## Ce5GeSb3 (P63/mcm)
ML-DFT (r2SCAN) results
K_0: 55 GPa

## MnHf2O5 (Cmcm)
ML-r²SCAN+U results
K_0: 163 GPa

## Li17Th7P14N (I4/mcm)
ML-DFT (r2SCAN) results
K_0: 70 GPa

## TaGa6Ni (Cm)
ML-DFT (r2SCAN) results
K_0: 107 GPa

## Ba4V4Ag4Sn (Ibam)
ML-DFT (r2SCAN) results
K_0: 33.6 GPa

## K3TlPa2Te6 (C2/m)
ML-r²SCAN+rVV10 results
K_0: 26.9 GPa

## NiSc2GeO6 (R3)
ML-r²SCAN+U results
K_0: 195 GPa

## ScTa3N4 (Pmna)
ML-DFT (r2SCAN) results
K_0: 323 GPa